ML-r²SCAN predicts that rhombohedral ordered PdIn0.75Ga0.25 in R3, No. 146 has an estimated bandgap of 0.00 eV.
ML-r²SCAN gives Eu4V2O in I4/mmm an estimated bandgap of 0.00 eV.